Values estimated by a neural network for known or invented materials (not simulated directly).

interface of In₀.₅Al₀.₅P with ZnSe grown on GaAs(001) / ML-HSE06+SOC (remark: this method failed a lab check) / conduction band lineup (ZnSe measured from In₀.₅Al₀.₅P) -0.08 eV
Fm-3m RbCl(110) on Pn-3m Ag2O(110) / ML-r2SCAN+rVV10 with HSE06 band edges / valence band lineup (RbCl measured from Ag₂O) -2.69 eV
Gd₁₄CoI₂₄N(112̄0) surface (P6₃/m), from the bulk band edges / ML-HSE06 / ionization energy 4.43 eV
interface of Zn₀.₀₆₂₅Cd₀.₉₃₇₅S₀.₇₅Se₀.₂₅ with In₀.₈₇₅Al₀.₁₂₅As₀.₆₈₇₅P₀.₃₁₂₅ grown on InP(110) / ML-HSE06+SOC (remark: this method failed a lab check) / conduction band lineup (In₀.₈₇₅Al₀.₁₂₅As₀.₆₈₇₅P₀.₃₁₂₅ measured from Zn₀.₀₆₂₅Cd₀.₉₃₇₅S₀.₇₅Se₀.₂₅) 0.14 eV
Y₄Ta₁₂O₃₅S (P1) / ML-r2SCAN / estimated bandgap 2.39 eV
rhombohedral Th₃N₄(0001)/trirutile-type Bi₂MgO₆(101) / ML-r2SCAN+rVV10 with HSE06 band edges / valence band lineup (Th₃N₄ measured from Bi₂MgO₆) 1.57 eV
Zr₄C₂SbP (P6̄m2), neutral vacant P site, P-rich limit / ML-r2SCAN / E_form 2.81 eV
Hf₇Ge₆ (R3̄m), neutral vacant Ge site, Ge-rich limit / ML-r2SCAN / E_form 2.24 eV
amorphous Zr₀.₅₃Al₀.₄₅Co₀.₀₂ / ML-r2SCAN (remark: a learned potential made the glass) / energy of formation -0.29 eV/atom
RbBi2 (Fd-3m), (100) surface / ML-r2SCAN+rVV10 / E_vac − EF 3.10 eV
In0.1875Ga0.8125P/ZnS on GaAs(001) / ML-HSE06+SOC (remark: this method failed a lab check) / valence band lineup (In₀.₁₈₇₅Ga₀.₈₁₂₅P measured from ZnS) 0.94 eV
Ho₄HfMg₂GeO₁₂ (P1) / ML-r2SCAN / hole effective mass mh* 4.2 m_0